# Properties predicted by machine learning (not calculations)

ML-r2SCAN run on a-SiO₂/(U,Te)O_x/a-HfO₂ (U:Te = 75:25 in the interlayer) (remark: a learned potential made the glass; this method failed a lab check; the HfO2 is largely crystalline) finished: threshold shift = -0.39 V
ML-r2SCAN run on a-SiO₂/(Ge,Mo)O_x/a-HfO₂ (Ge:Mo = 75:25 in the interlayer) (remark: a learned potential made the glass; this method failed a lab check; the HfO2 is largely crystalline) finished: threshold shift = -0.15 V
ML-r2SCAN run on a-SiO₂/(Lu,Sr)O_x/a-HfO₂ (Lu:Sr = 50:50 in the interlayer) (remark: a learned potential made the glass; this method failed a lab check; the HfO2 is largely crystalline) finished: threshold shift = -0.75 V
ML-r2SCAN run on a-SiO₂/a-HfO₂ interface with InO_x interlayer (In dose 10.9×10¹⁴ cm⁻²) (remark: a learned potential made the glass; this method failed a lab check; the HfO2 is largely crystalline) finished: threshold shift = -0.17 V
ML-r2SCAN run on a-SiO₂/(Nd,Sc)O_x/a-HfO₂ (Nd:Sc = 50:50 in the interlayer) (remark: a learned potential made the glass; this method failed a lab check; the HfO2 is largely crystalline) finished: threshold shift = -0.38 V
ML-r2SCAN run on a-SiO₂/(Te,Al)O_x/a-HfO₂ (Te:Al = 75:25 in the interlayer) (remark: a learned potential made the glass; this method failed a lab check; the HfO2 is largely crystalline) finished: threshold shift = -0.66 V
ML-r2SCAN run on a-SiO₂/(La,Pb)O_x/a-HfO₂ (La:Pb = 75:25 in the interlayer) (remark: a learned potential made the glass; this method failed a lab check; the HfO2 is largely crystalline) finished: threshold shift = -0.74 V
ML-r2SCAN run on amorphous SiO2/HfO2 with an oxide layer of 75% Sc and 25% Ti (remark: a learned potential made the glass; this method failed a lab check; the HfO2 is largely crystalline) finished: threshold shift = -0.08 V